Estimated by a model fitted to DFT

[ML-estimated r2SCAN+rVV10] Fd-3m LaPt2 (111) covered by P21/m Ta2Se3 (10-1): work of separation = 1.58 J/m²
[ML-estimated r2SCAN+rVV10] Fm-3m Co (100) covered by P63/mmc V2AlC (0001): work of separation = 5.66 J/m²
[ML-estimated r2SCAN+rVV10] Pnma SrCO3 (101) covered by P-3m1 Cs2PtC2 (11-20): work of separation = 0.6 J/m²
[ML-estimated r2SCAN+rVV10] I4/mmm Sr4As2O (101) covered by P4/mmm CoPt (001) (remark: this method failed a lab check: work of separation): work of separation = 1.88 J/m²
[ML-estimated r2SCAN+rVV10] Ba (110) in contact with β-gallia-type Ga2O3 (010) (remark: this method failed a lab check: a work of adhesion's change between two substrates): work of separation = 2.81 J/m²
[ML-estimated r2SCAN+rVV10] Pnma Rb2ZnCl4 (001) covered by I-42m Cu2CdSiTe4 (103): work of separation = 0.29 J/m²
[ML-estimated r2SCAN+rVV10] P-3m1 MgO2H2 (0001) covered by R-3m B6P (0001): work of separation = 0.34 J/m²
[ML-estimated r2SCAN+rVV10] P-4m2 CdZnTe2 (100) [zincblende (110)] covered by P63/mmc MnTe (10-10): work of separation = 0.27 J/m²